Approximate values: calculated results with some random noise added.

For the conduction band discontinuity ΔE_c (positive if higher in LaAlO₃) for rhombohedral LaAlO₃(011̄2) on Bi₂Te₃(0001), the approximate r²SCAN+rVV10 with HSE06 band edges value is 3.4 eV.
Approximate r2SCAN puts the energy on the Si site in the first atomic layer of Si₀.₇₅Ge₀.₂₅ relative to the main interface site for substitutional Te on Ge or Si sites at the Si/Si₀.₇₅Ge₀.₂₅(001) heterointerface (at a coverage of 1.66 × 10¹⁴ atoms cm⁻²) (remark: the alloy is an ordered stand-in) at about 0.0 eV.
At the approximate r2SCAN level, the (0/−1) acceptor level above the valence band for B on Ga's site next to Be on Ga's site in wurtzite GaN (P63mc) is 0.5 eV.
The approximate r2SCAN value of the energy of segregation to the interface from within In₀.₅Ga₀.₅As for Bi in place of As at the interface of In0.5Al0.5As on In0.5Ga0.5As(001) (1.44×10¹⁴ per cm²) is about -0.01 eV.
The entry for substitutional C on the As site at the Al₀.₂₅Ga₀.₇₅As/GaAs(001) interface (at a coverage of 1.56 × 10¹⁴ atoms cm⁻²) records the approximate r2SCAN impurity transfer energy from bulk GaAs to bulk Al₀.₂₅Ga₀.₇₅As as -0.1 eV.
In this work, the (+2/0) transition level above the valence band for a Sn dopant on a Ga site neighboring an interstitial H atom in wurtzite GaN at the approximate HSE06 level is 1.99 eV.
Result for a B dopant on a Si site neighboring a Ga dopant on a Si site in quartz (SiO₂) (P3₂21), approximate HSE06 level, (−1/−2) double acceptor level above the valence band: 3.56 eV.
